Estimated by a model fitted to DFT

SiC (P63mc), Zr migration by the vacancy mechanism, 4H, on C's site, paired with a vacancy of C, charge 0
functional: ML-estimated r2SCAN
migration barrier: 5.28 eV

β-Ga2O3, substitutional Ta on the Ga sublattice diffusing with a Ga vacancy carrying total charge -1
functional: ML-HSE06
migration barrier: 2.46 eV

Si (Fd-3m), diffusing In interstitials, q = +3, diamond-cubic
functional: surrogate HSE06
migration barrier: 1.22 eV

TiO2 (I41/amd), interstitial iodine diffusion, anatase, charge +1
functional: ML-estimated HSE06
migration barrier: 1.05 eV